Crystal & Symmetry & Theory & Largest spin moment within a sphere [μB] \\
\hline
AuRuCuW & P3m1 & ML-DFT-r2SCAN & 0.38 \\
Nb$_{6}$Mn$_{3}$Ca & P2$_{1}$/c & ML-r2SCAN+U & 3.33 \\
CrTeSe & F-43m & ML-DFT-r2SCAN & 2.81 \\
Tl3NpTa2Se6 & C2/m & ML-r2SCAN+rVV10 & 3.69 \\